Estimates for ideal, clean interfaces

Pm-3m YZn(100) on P-3m1 Tm2O2S(0001); ML-r²SCAN+rVV10 (remark: this method failed a lab check: work of separation); interfacial work of separation: 2.36 J/m2
cubic RuGe (100) on top of tetragonal SnO$_{2}$ (101); ML-r²SCAN+rVV10; interfacial work of separation: 1.66 J/m2
cubic YPt$_{3}$ (111) on top of hexagonal TaSi$_{2}$ (0001); ML-r²SCAN+rVV10; interfacial work of separation: 3.92 J/m2
I4/mmm Pt2Si(101) on P42/mnm SnO2(110); ML-r²SCAN+rVV10 (remark: this method failed a lab check: work of separation); interfacial work of separation: 1.48 J/m2
cubic InP (111)A on top of cubic GeTe (111); ML-r²SCAN+rVV10; interfacial work of separation: 1.03 J/m2
cubic AuZn (111) on top of MoSi2-type TaNi$_{2}$ (110); ML-r²SCAN+rVV10; interfacial work of separation: 3.32 J/m2
kagome CoSn (0001) on top of trigonal V$_{6}$C$_{5}$ (0001); ML-r²SCAN+rVV10; interfacial work of separation: 5.32 J/m2
Pm-3m LaAlO3(110) on P-3m1 Ba3MgNb2O9(01-11); ML-r²SCAN+rVV10; interfacial work of separation: 1.22 J/m2